Surrogate-model predictions

At the ML-r2SCAN+rVV10 level, hexagonal BN(0001) deposited on monoclinic TiS3(001) shows an ideal work of separation of 0.3 J/m2.
According to ML-r2SCAN+rVV10, orthorhombic SrNbO3(101) deposited on CsCl-type ThTe(110) has an ideal work of separation of 1.99 J/m2.
According to ML-r2SCAN+rVV10, Fm-3m Pt(111) on P63/mmc AuSn(10-11) has an ideal work of separation of 2.81 J/m2.
According to ML-r2SCAN+rVV10, bcc Nb(100) deposited on hexagonal AlB2(10-12) has an ideal work of separation of 4.17 J/m2.
At the ML-r2SCAN+rVV10 level, orthorhombic V2C(110) deposited on orthorhombic Sr3GeO(100) (remark: this method failed a lab check: work of separation) shows an ideal work of separation of 2.25 J/m2.
According to ML-r2SCAN+rVV10, monoclinic As2S3(010) deposited on antifluorite K2Te(110) has an ideal work of separation of 0.35 J/m2.
At the ML-r2SCAN+rVV10 level, tetragonal AgGaSe2(103) deposited on hexagonal MoTe2(0001) shows an ideal work of separation of 0.25 J/m2.
At the ML-r2SCAN+rVV10 level, NaCl-type ThSe(100) deposited on cubic GaSb(110) (remark: this method failed a lab check: work of separation) shows an ideal work of separation of 1.21 J/m2.
According to ML-r2SCAN+rVV10, tetragonal LaOF(001) deposited on cubic ScAuSn(100) has an ideal work of separation of 1.29 J/m2.
According to ML-r2SCAN+rVV10, cubic CeO2(111) deposited on cubic PbTe(100) has an ideal work of separation of 0.56 J/m2.
At the ML-r2SCAN+rVV10 level, P4132 Ta3Al2C(100) on Pca21 HfO2(100) (remark: this method failed a lab check: work of separation) shows an ideal work of separation of 2.23 J/m2.
At the ML-r2SCAN+rVV10 level, tetragonal Sn(100) deposited on orthorhombic FeSe2(101) (remark: this method failed a lab check: work of separation) shows an ideal work of separation of 1.02 J/m2.
At the ML-r2SCAN+rVV10 level, C15 YRh2(100) deposited on orthorhombic Ge2ON2(110) (remark: this method failed a lab check: work of separation) shows an ideal work of separation of 3.81 J/m2.
According to ML-r2SCAN+rVV10, hexagonal Hf(0001) deposited on fluorite-type HgF2(100) (remark: this method failed a lab check: work of separation) has an ideal work of separation of 5.91 J/m2.
At the ML-r2SCAN+rVV10 level, tetragonal Sn(100) deposited on cubic KHgF3(100) (remark: this method failed a lab check: work of separation) shows an ideal work of separation of 1.79 J/m2.
According to ML-r2SCAN+rVV10, P63/mmc Zn(0001) on Pn-3m Cu2O(111) (remark: this method failed a lab check: work of separation) has an ideal work of separation of 1.33 J/m2.